Estimates for ideal, clean interfaces

- Fm-3m MgO(100) on Pm-3m K3AuO(100): ML-estimated r2SCAN+rVV10 separation work 0.29 J/m²